Machine-learning estimates, not calculations

Calculations on a pair made of Ag on the Si site and Al on the Si site in low quartz (silicon(IV) oxide) with ML-estimated HSE06 hybrid DFT yield a binding energy for (Ag_Si–Al_Si)′′′′ from Ag_Si′′′ + Al_Si′ (isolated defects minus complex) of -2.16 eV.
Calculations on migration of the Hf_Ga–v_Ga pair in cubic gallium(III) antimonide (GaSb) (space group No. 216) (zinc-blende, q=-2) with ML-estimated r2SCAN meta-GGA yield a migration barrier of 1.97 eV.
Calculations on W migration by the interstitial mechanism in Al2O3 (space group C2/m) (θ-phase, charge 0) with surrogate r2SCAN meta-GGA yield a migration barrier of 0.91 eV.
With ML-predicted HSE06 hybrid DFT, we obtain for a pair made of C on the O site and Mo on the Ga site in beta-gallium sesquioxide (space group No. 12) (remark: shallow levels aren't counted) an E(0/+1) - E_VBM of 2.9 eV.
Calculations on a pair made of Cd on the Ga site and In on the Ga site in zincblende gallium monoarsenide (space group No. 216) with ML-HSE06 hybrid DFT yield a binding energy for Fermi energy at mid-gap (isolated defects minus complex) of -0.03 eV.
With ML-predicted HSE06 hybrid DFT, we obtain for interstitial Pt (Pt_i) diffusion in cubic magnesium monoxide (MgO) (space group No. 225) (rock-salt, q=0) a migration barrier of 0.69 eV.
Calculations on a pair made of Lu on the Hf site and Mg on the Hf site in m-hafnium(IV) oxide with ML-predicted HSE06 hybrid DFT yield a binding energy for (Lu_Hf–Mg_Hf)^{×} from Lu_Hf′ + Mg_Hf^{•} (isolated defects minus complex) of 0.74 eV.
Calculations on a pair made of interstitial Fe and interstitial O in h-boron nitride with ML-estimated HSE06 hybrid DFT (remark: shallow levels aren't counted) yield an E(−1/0) - E_VBM of 3.02 eV.
With ML-HSE06 hybrid DFT, we obtain for a pair made of Ag on the Al site and F on the O site in rhombohedral perovskite lanthanum aluminium oxide (remark: shallow levels aren't counted) an E_CBM - E(+1/+2) of 5.17 eV.
With ML-HSE06 hybrid DFT, we obtain for a pair made of Ga on the Zr site and interstitial Na in monoclinic ordered Hf0.5Zr0.5O2 (space group No. 7) (alloy with ordered site occupancy) a binding energy for Fermi energy at the conduction band edge (isolated defects minus complex) of 0.58 eV.
With ML-HSE06 hybrid DFT, we obtain for a pair made of In on the Sn site and Mg on the Sn site in rutile tin(IV) oxide (remark: shallow levels aren't counted) an E(0/+1) - E_VBM of 0.32 eV.
With ML-predicted HSE06 hybrid DFT, we obtain for migration of the Re_Ge–v_Ge pair in cubic germanium (Ge) (space group No. 227) (diamond-cubic, q=+2) a migration barrier of 1.74 eV.
With estimated HSE06 hybrid DFT, we obtain for a pair made of interstitial Mn and interstitial Na in wurtzite gallium mononitride (remark: shallow levels aren't counted) an E(+1/+2) - E_VBM of 1.9 eV.
Calculations on a pair made of Fe on the Be site and Li on the Be site in alpha-beryllium monoxide with surrogate HSE06 hybrid DFT yield a binding energy for (Fe_Be–Li_Be)′′ from Fe_Be′ + Li_Be′ (isolated defects minus complex) of -0.44 eV.
Calculations on Ge migration by the interstitial mechanism in TiO2 (space group I41/amd) (anatase, charge +2) with ML-estimated r2SCAN meta-GGA yield a migration barrier of 1.09 eV.
Calculations on interstitial Lu (Lu_i) diffusion in hexagonal zinc monoxide (ZnO) (space group No. 186) (wurtzite, q=+3) with ML-predicted r2SCAN meta-GGA yield a migration barrier of 1.19 eV.